Crystal & Space group & Case & Theory & Ionization potential [eV] \\
\hline
Bi$_{2}$MgSnO$_{6}$ & P2$_{1}$/c & (100)-oriented surface & ML-r²SCAN+rVV10 & 5.67 \\